Surrogate-model predictions

According to surrogate r²SCAN+rVV10, Pmc21 AlGaN2(010) [wurtzite (10-10)] on P21/c Ba3P14(010) has a work of interfacial separation of 0.98 J m-2.

At the surrogate r²SCAN+rVV10 level, P63/mmc AlTi4N3(0001) on F-43m SiC(111)A (remark: this method failed a lab check: work of separation) shows a work of interfacial separation of 5.26 J m-2.

According to surrogate r²SCAN+rVV10, a Nd(0001)/NiSi₂(111) junction has a work of interfacial separation of 3.47 J m-2.

At the surrogate r²SCAN+rVV10 level, an Ir(100)/Pt₃Si(10-1) junction shows a work of interfacial separation of 4.26 J m-2.